Surrogate-model predictions

Compound; Space group; System; Theory; Migration barrier [eV]
In2O3; Ia-3; Sb interstitial with charge +1, bixbyite; ML-estimated r2SCAN; 1.22